- Cs2ZnSnTe4 (cesium zinc tin telluride) (P2_1/m, no. 11), Zn vacancy (V_Zn): ML-r2SCAN+rVV10 with HSE06 band edges (remark: further charges may be stable) transition level above valence band (0/-1) 0.62 eV
- amorphous Ti0.8Al0.2O1.9 on 4H-SiC: ML-r2SCAN with hybrid band edges (remark: a learned potential made the glass; this method failed a lab check) electron barrier -0.31 eV
- amorphous Ge31As15Se54: ML-r2SCAN+D3 (remark: a learned potential made the glass) formation energy -0.11 eV/atom
- C (P6_3/mmc, no. 194), dilute V impurity: ML-r2SCAN+rVV10 heat of solution from its element 4.45 eV
- rhombohedral CdCl2 (0001)/orthorhombic SrSnO3 (001) interface: ML-r2SCAN+rVV10 with HSE06 band edges valence offset (film less substrate) -1.58 eV
- monoclinic NbAs2 (20-1) on cubic ZnAl2O4 (110): ML-r2SCAN+rVV10 with HSE06 band edges (remark: this method failed a lab check) electron barrier 2.48 eV
- amorphous ZrO2 covered by crystalline Ti3VN4, interfacial oxygen 7 nm⁻²: ML-r2SCAN meta-GGA (remark: a learned potential made the glass) unrelaxed work of separation 4.57 J/m²
- BaMn2NbVO11 (P-3m1, no. 164): ML-r2SCAN+U formation energy -2.22 eV per atom
- TaGe9 (P21/c), (100) surface: ML-r2SCAN meta-GGA work function 4.73 eV
- FeNbO4 (iron niobium oxide) (I4_1/amd, no. 141), interstitial O (O_i) diffusion, path: the easiest: ML-r2SCAN on a learned potential's paths migration barrier 1.11 eV
- GaSb/GaAs0.875Sb0.125, pseudomorphic on InP(001): ML-HSE06 + SOC (remark: this method failed a lab check) hole barrier from the first layer into the second 0.57 eV
- interface between NiSi and 3C-SiC (001): ML-r2SCAN meta-GGA interface energy 1.96 J/m²
- a-ZrO2-SrO-TiO2 (36 mol% SrO and 23 mol% TiO2, balance ZrO2): ML-r2SCAN with HSE06's shift (remark: a learned potential made the glass; this method failed a lab check) predicted Tauc gap 4.70 eV
- crystalline Mo3Ta on amorphous HfO2: ML-r2SCAN meta-GGA (remark: a learned potential made the glass) unrelaxed work of separation 2.77 J/m²
- Sr3Ag2Fe2O5Se2 (I4/mmm, no. 139), at 300 K: ML-r2SCAN meta-GGA isotopically pure lattice thermal conductivity 1.40 W/(m K)
- foordite SnNb2O6 (100)/zinc-blende AlSb (111)B interface: ML-r2SCAN+rVV10 with HSE06 band edges valence offset (film less substrate) -1.52 eV
- NdMgPO (P4/nmm, no. 129): ML-r2SCAN and HSE06 static dielectric constant 17.8
- a-Ga0.81Sn0.19O1.595: ML-r2SCAN+rVV10 (remark: a learned potential made the glass) density 5.62 g/cm³
- barium in silver at 800 K: ML-r2SCAN meta-GGA free energy of segregation to grain boundaries -1.30 eV
- amorphous SiO2 covered by Zr3Rh: ML-r2SCAN meta-GGA (remark: a learned potential made the glass) unrelaxed work of separation 2.82 J/m²
- HgZn2Se2I2 (Fmm2): ML-r2SCAN meta-GGA bulk modulus 23.2 GPa
- HgZnGe2As4 (I-4, no. 82), at 300 K: ML-r2SCAN meta-GGA isotopically pure lattice thermal conductivity 4.4 W/(m K)
- ZnBeS2 (zinc beryllium sulfide) (P-4m2, no. 115), (100) face: ML-r2SCAN meta-GGA surface energy 0.57 J/m²
- Mn6Ge5 (manganese germanide) (C2/m, no. 12): ML-r2SCAN meta-GGA formation energy -0.09 eV per atom